Estimated by a model fitted to DFT

Nb2Se(001) on top of ThCl4(101) by ML-r2SCAN+rVV10 (remark: this method failed a lab check: work of separation) -> work of separation 0.67 J/m²